compound	symmetry	theory	remark	result
Y5HfRu6	Immm, orthorhombic	ML-r2SCAN	-	width of hyperbolic range 0.000 eV
Ba2La2MgW2O12	P-1, triclinic	ML-r2SCAN	-	electron mass (along c) 4.9 m_e
Zr2As	Pnma, orthorhombic	ML-r2SCAN	probably metallic, and in good metals electrons carry most of the heat	minimum lattice thermal conductivity 0.88 W/(m K)
Cs4RbNa3H10	Pmm2, orthorhombic	ML-r2SCAN+rVV10 shifted to the HSE06 gap	-	estimated onset above band gap 0.225 eV